Machine-learning estimates, not calculations

K(110) on Ru-ended RuSi(111) (caesium chloride structure) by ML-predicted r²SCAN+rVV10 (remark: this method has passed no lab check, and failed one on pairs that react) → work of separation 1.16 J/m²
AgScO2 (0001) [R-3m] with a NiTe2 (0001) [P-3m1] overlayer by ML-predicted r²SCAN+rVV10 (remark: this method failed a lab check: work of separation) → work of separation 1.19 J/m²